Estimates, from a fitted model

# ML-estimated refraction index; ML-estimated shear modulus G [GPa]
Nb0.24Ta0.76BO4 (I4_1/amd, no. 141) | 2.2, 158
Mn6P3N13 | 2.4, 61
Rb2NiH4Cl4O2 | 1.6, 9.5
Y2TiO5 | 2.0, 68
NaNiO4V | 1.9, 43.9
Cs2NiCl4(F2O)2 (P4_2/mnm, no. 136) | 1.7, 8.3
Cs4Sn3F12 | 1.6, 10.8
Ca3(AsO4)2 (tricalcium arsenate) | 1.7, 41.7
CuPdF6 | 1.9, 21.2
IF | 2.1, 7.2
Ce3WBr3O6 | 2.1, 39.0
Cs2PbBr6 | 2.0, 5.8
BaYBF8 | 1.4, 23.3
Cs2KAs3O9 | 1.6, 15.0
PCuTe2 | 4.1, 22.2
BeO2 (beryllium peroxide) (Ibam, no. 72) | 1.7, 88
In1.8Cs0.2Se3 | 2.7, 13.7
Ba3Al2Ge3O12 | 1.7, 47.5
Co2Si6Ag2P6O7 | 2.6, 42.5
GdLuO3 | 2.0, 80
Cs2Mg3Te4 | 2.2, 9.8
CuGa0.98In0.02S2 | 2.6, 36.4
Rb2PtBr6 (rubidium hexabromoplatinate(IV)) (Fm-3m, no. 225) | 2.1, 7.1
Zn1.002Sb0.028Te0.291Se0.679 | 2.6, 27.2
FeHS2 | 2.9, 16.3
Pt0.53Zn0.47S (P6_3mc, no. 186) | 3.1, 32.5
SrScTaO5 (C2/c, no. 15) | 2.0, 68
Ba2NbTe6Yb | 3.2, 17.8
K2Ca2Cr3O12 | 1.8, 18.4
Rb2SCl6 | 2.0, 8.1
K4Ag3Ga3Te8 | 2.6, 9.5
SrEu2PdO5 | 2.4, 57